{"compound": "rhombohedral Ca2Cu3Zn8Al6", "space_group": "R-3m, no. 166", "method": "ML-r2SCAN meta-GGA", "bulk elastic modulus [GPa]": 88}
{"compound": "NiAl(110)/MoSi2(001)", "method": "ML-r²SCAN+rVV10", "remark": "this method failed a lab check", "separation work [J m⁻²]": 3.1}
{"compound": "Li2CdSnTe4", "space_group": "I-42m", "system": "(001) surface", "method": "ML-r²SCAN+rVV10", "VBM depth below vacuum [eV]": 4.9}
{"compound": "orthorhombic BiInSe3", "space_group": "Pnma, no. 62", "method": "ML-HSE06 hybrid DFT", "estimated band gap E_g [eV]": 1.6}
{"compound": "Sr3Nb on amorphous HfO2 with 7 O/nm² between them", "method": "ML-r2SCAN meta-GGA", "remark": "a learned potential made the glass; this method failed a lab check", "eWF [eV]": 3.3}
{"compound": "P-6m2 TaN(10-10)/I-43d Bi4Si3O12(110)", "method": "ML-r²SCAN+rVV10 with HSE06 band edges", "remark": "this method failed a lab check", "Schottky barrier Φ_n [eV]": 2.1}
{"compound": "triclinic Th2Al2ZnCdAs6", "space_group": "P-1, no. 2", "method": "ML-r²SCAN+rVV10", "elastic shear modulus [GPa]": 37}
{"compound": "CaThO3", "space_group": "R-3", "system": "(0001) surface", "method": "ML-r2SCAN meta-GGA", "surface formation energy [J m⁻²]": 0.8}
{"compound": "La0.77Ta0.23O1.73 glass", "method": "ML-r²SCAN+rVV10", "remark": "a learned potential made the glass", "material density [g/cm³]": 6.8}
{"compound": "rhombohedral Ca4CrO6", "space_group": "R-3c, no. 167", "method": "ML-r2SCAN meta-GGA", "estimated band gap E_g [eV]": 0.4}
{"compound": "single-layer HfS2 in contact with NbSe2", "method": "ML-r²SCAN+rVV10", "unrelaxed interfacial cleavage energy [J m⁻²]": 0.3}
{"compound": "In3Mn on amorphous ZrO2", "method": "ML-r2SCAN meta-GGA", "remark": "a learned potential made the glass", "work of separation with slabs frozen at the interface geometry [J m⁻²]": 0.5}
{"compound": "RuPoBr6", "space_group": "Cm", "method": "ML-r²SCAN+rVV10", "effective mass of a hole (m*_h) [m_0]": 5}
{"compound": "monoclinic Hf4Zr3Si12Sn6W2", "space_group": "Cc, no. 9", "system": "(0 2 1) face", "method": "ML-r2SCAN meta-GGA", "surface formation energy [J m⁻²]": 1.4}
{"compound": "As15Ga20Ge24Se41 glass", "method": "ML-r²SCAN+rVV10", "remark": "a learned potential made the glass", "elastic modulus [GPa]": 40}
{"compound": "Pm-3m BaZrO3(100)/C2/m As2Te3(001) interface", "method": "ML-r²SCAN+rVV10 with HSE06 band edges", "valence band offset of BaZrO3 with respect to As2Te3 [eV]": -2.0}
{"compound": "triclinic Pd13In2", "space_group": "P-1, no. 2", "system": "(1 3 1) face", "method": "ML-r2SCAN meta-GGA", "workfunction [eV]": 5.0}
{"compound": "PdSi deposited on Ga2AsP(110)", "method": "ML-r2SCAN meta-GGA", "interfacial energy [J m⁻²]": 0.8}
{"compound": "orthorhombic Ca5PdGa2", "space_group": "Pnna, no. 52", "system": "(1 0 1) face", "method": "ML-r2SCAN meta-GGA", "surface formation energy [J m⁻²]": 0.6}
{"compound": "orthorhombic BaGeO3", "system": "migration of the barium vacancy, ion charge: 2, path: the easiest", "method": "ML-r²SCAN on a learned potential's paths", "diffusion energy barrier [eV]": 0.9}
{"compound": "tetragonal Ga2Te5", "space_group": "I4/m, no. 87", "system": "Zr_Te center, at the allowed chemical potentials that minimize its formation energy", "method": "ML-r²SCAN with HSE06 band edges", "remark": "further charges may be stable", "formation energy for E_F in the middle of the band gap [eV]": 3.2}
{"compound": "V(110)/LiYF4(112)", "method": "ML-r²SCAN+rVV10", "remark": "this method failed a lab check", "separation work [J m⁻²]": 0.8}
{"compound": "I4/m Zr5Te4(110) on F-43m NbFeSb(100)", "method": "ML-r²SCAN+rVV10", "remark": "this method failed a lab check", "ideal work of separation (W_sep) [J m⁻²]": 1.8}
{"compound": "orthorhombic YKO2", "space_group": "Pbca, no. 61", "method": "ML-r²SCANh", "high-frequency relative permittivity": 3.1}